Learned estimates of DFT results for possibly hypothetical materials (not simulated directly)

ML-r2SCAN gives the (101) surface of Y4Fe3Al16 (P4/mmm) an E_surf of 1.5 J/m².